Calculated results with some random noise added

Within approximate DFT-HSE06, a C_{O}-Ti_{Hf} pair in polar orthorhombic HfO2 (space group Pca21) is found to have a complex binding energy for C_{O}′′ + Ti_{Hf}′ → (C_{O}-Ti_{Hf})′′′ (positive if bound) of -0.44 eV.
A B_{Ga}-Si_{Ga} pair in GaN was studied in approximate DFT-HSE06, where its complex binding energy for E_F = E_v + E_g/2 (positive if bound) equals -0.14 eV.
Within approximate DFT-HSE06, an Au_{Si}-C_{Si} pair in Si is found to have a complex binding energy for E_F = E_v + E_g/2 (positive if bound) of 0.62 eV.
Within approximate DFT-HSE06, a Hf_{In}-v_{Ga} pair in InGaZnO4 (space group P2/m) (atomically ordered alloy) (remark: Hf_In–v_Ga(+2) can rearrange into a lower defect; the host may rearrange around Hf_In–v_Ga(+2); Hf_In–v_Ga can rearrange into a lower defect; the host may rearrange around v_Ga(0); v_Ga can rearrange into a lower defect) is found to have a complex binding energy for Hf_{In}^{•} + v_{Ga}^{×} + h⁺ → (Hf_{In}-v_{Ga})^{••} (positive if bound) of 0.93 eV.
A Si_{C}-F_{i} pair in 4H-SiC was studied in approximate DFT-HSE06, where its complex binding energy for neutral defects (positive if bound) equals 1.8 eV.
Within approximate DFT-HSE06, N on O's site next to Zr on Al's site in alpha-Al2O3 (space group R-3c) (remark: N_O–Zr_Al(+4) may not be converged; the host may rearrange around N_O–Zr_Al(+4)) is found to have a complex binding energy for N_{O}^{•••} + Zr_{Al}^{•} → (N_{O}-Zr_{Al})^{••••} (positive if bound) of -0.77 eV.
Within approximate DFT-HSE06, a Ge_{Si}-Hf_{Si} pair in α-quartz SiO2 (space group P3221) is found to have a complex binding energy for Ge_{Si}′ + Hf_{Si}^{×} → (Ge_{Si}-Hf_{Si})′ (positive if bound) of 0.62 eV.
Within approximate DFT-HSE06, a Cl_{O}-Ga_{Zr} pair in monoclinic ZrO2 (space group P21/c) (remark: the host may rearrange around Cl_O–Ga_Zr(+4); the host may rearrange around Cl_O(+3); the host may rearrange around Ga_Zr(+2)) is found to have a complex binding energy for Fermi level at the host's own trapped hole's level (positive if bound) of 2.15 eV.